Machine-learning estimates, not calculations

compound	symmetry	case	method	migration barrier [eV]
HfO2	-	N_int in the +5 charge state, polar orthorhombic	ML-estimated r2SCAN	0.99
BN	F-43m	Ca interstitial with charge +2, zinc-blende	estimated HSE06	2.05